Properties predicted by machine learning for materials that may not exist (not first-principles results):

When B-Hf-Ti-O glass (cation ratio B:Hf:Ti = 64:24:12) is calculated with ML-r2SCAN+rVV10 (remark: a learned potential made the glass), the dens. is 4.25 g/cm3. We ran ML-r2SCAN+rVV10 on Al-Lu-Si-O glass (cation ratio Al:Lu:Si = 62:36:2) (remark: a learned potential made the glass) and found that its dens. is 5.64 g/cm3. When (Si0.53Ti0.47)O2 glass is calculated with ML-r2SCAN+rVV10 (remark: a learned potential made the glass), the dens. is 2.81 g/cm3. We ran ML-r2SCAN+rVV10 on gallium-indium-tellurium glass (27 at.% Ga, 4 at.% In and 69 at.% Te) (remark: a learned potential made the glass) and found that its dens. is 5.45 g/cm3. We ran ML-r2SCAN+rVV10 on W/Sc-doped HfO2 glass (16 cation % W and 8 cation % Sc) (remark: a learned potential made the glass) and found that its dens. is 8.34 g/cm3. We ran ML-r2SCAN+rVV10 on germanium-tellurium-selenium glass (23 at.% Ge, 49 at.% Te and 28 at.% Se) (remark: a learned potential made the glass) and found that its dens. is 4.99 g/cm3. When Ti-Y-Si-Zr-O glass (cation ratio Ti:Y:Si:Zr = 43:30:13:14) is calculated with ML-r2SCAN+rVV10 (remark: a learned potential made the glass), the dens. is 4.41 g/cm3. When Si-Y-P-Ba-O glass (cation ratio Si:Y:P:Ba = 47:26:21:6) is calculated with ML-r2SCAN+rVV10 (remark: a learned potential made the glass), the dens. is 3.34 g/cm3.